Pt3Pb/AlGaSb2(110) interface by ML-r²SCAN => energy per unit interface area -1.23 J m-2
FePTe (P21) by ML-r²SCAN => effective hole mass 2.42 m0
(010)-oriented HfMo3C2 surface (#38) by ML-RPBE => energy of oxygen adsorption with the revised Perdew–Burke–Ernzerhof (RPBE) functional -1.88 eV
CsRb2BiBr6 (#14) by ML-HSE => predicted electronic band gap 4.40 eV
Mg5Cd5Te8S2 (#44), Te antisite on the Cd site by ML-r²SCAN+rVV10 with HSE06 band edges (remark: further charges may be stable) => (0/+1) CTL above the VBM 0.51 eV
(31-3)-oriented Al5Au7 surface (#12) by ML-RPBE => WF 4.46 eV
Ta2Se/monolayer GaTe junction by ML-r²SCAN+rVV10 => unrelaxed W_sep 0.27 J m-2
(PH4)2S5 (#76) by ML-r²SCAN+rVV10 => effective hole mass 5.5 m0